# Predictions of a model fitted to DFT for possibly hypothetical materials

Calculations on monoclinic Zn4Ca2Sn9O24 in C2/m with ML-r²SCAN yield a formation energy per atom of -1.9 eV/atom.
With ML-r²SCANh, we obtain for Be3Mo2O7 in Cmc21 a formation energy per atom of -2.5 eV/atom.